Formula	Space group	Case	Method	Remark	Result
amorphous Sb69Mg23Sn8 oxide	-	-	ML-r2SCAN	a learned potential made the glass	static dielectric constant 13
rhombohedral Zn3In2Se6	No. 146	-	ML-r²SCAN+rVV10	-	shear modulus 22 GPa
monoclinic Ag2MgGeS4	No. 7	-	ML-r2SCAN	-	electronic permittivity 5.6
KLu2CuO4	P-3m1	(10-10) surface	ML-r²SCAN+U	-	surface energy 0.8 J/m²